ML estimates for real and hypothetical materials.

Crystal  Symmetry  System  Functional  Remark  ε(+/0) − Ev [eV]
K2AuP  Cmcm, no. 63  Ba_Au  ML-hybrid DFT (HSE06)  further charges may be stable  1.4
La4Sn3O12  P1  interstitial O  ML-r2SCAN with HSE06 band edges  further charges may be stable  1.0
CaGe2B2O8  Pa-3, no. 205  V_Ge  ML-r2SCAN with HSE06 band edges  further charges may be stable  2.1
Ca2Sc2O5  Pbam, no. 55  H_i  ML-hybrid DFT (HSE06)  further charges may be stable  3.5
TiSn3O8  Immm  In on O's site  ML-r2SCAN with HSE06 band edges  further charges may be stable  3.0
trirutile-type Bi2MgO6  -  H_i  ML-hybrid DFT (HSE06)  further charges may be stable  1.1
Ba3Ca2Sn5O15  I4/mcm, no. 140  Sn_i  ML-DD-RSH-CAM  further charges may be stable  4.5
tetragonal double perovskite Sr2GaSbO6  -  H_i  ML-r2SCAN with HSE06 band edges  further charges may be stable  3.2
CuGa2AsTe2  I-4m2, no. 119  Cr_Ga  ML-DD-RSH-CAM  further charges may be stable  0.0
Ga2S3  Cc, no. 9  Cl_S  ML-hybrid DFT (HSE06)  further charges may be stable  2.2
SiSeTe  P2_1/c, no. 14  Se_Te  ML-r2SCAN+rVV10 with HSE06 band edges  further charges may be stable  0.0
kesterite Ag2ZnSiSe4  -  Al_Zn  ML-DD-RSH-CAM  further charges may be stable  2.5
ScSbS3  Pnma  Sb on S's site  ML-hybrid DFT (HSE06)  further charges may be stable  0.9
HgMgSi2P4  I-4, no. 82  V_P  ML-hybrid DFT (HSE06)  further charges may be stable  0.9
Cd2(MoO4)(OH)2  C2/c  interstitial O  ML-DD-RSH-CAM  further charges may be stable  2.4
TmBiTe3  R3m, no. 160  F_Te  ML-r2SCAN+rVV10 with HSE06 band edges  further charges may be stable; 4f levels left out  1.0
Ag2SeO3  P21/c  N on O's site  ML-hybrid DFT (HSE06)  further charges may be stable  0.5
PdTeO4  C2/c, no. 15  N_O  ML-hybrid DFT (HSE06)  further charges may be stable  0.5
RaBe2Ge2O7  Pmn2_1, no. 31  Rh_Ge  ML-r2SCAN with HSE06 band edges  further charges may be stable  2.1
Si3P4  P-43m, no. 215  O_P  ML-r2SCAN with HSE06 band edges  further charges may be stable  0.6
BaYLiSe3  Cmcm, no. 63  Hf_Y  ML-r2SCAN+rVV10 with HSE06 band edges  further charges may be stable  2.2
SrS  P3m1, no. 156  S_Sr  ML-r2SCAN with HSE06 band edges  further charges may be stable  0.8
Y2Th2O5Te2  I4/mmm, no. 139  V_Te  ML-hybrid DFT (HSE06)  further charges may be stable  1.7
CaMnBeP2  P2_1/m, no. 11  P_Mn  ML-r2SCAN with HSE06 band edges  further charges may be stable  0.6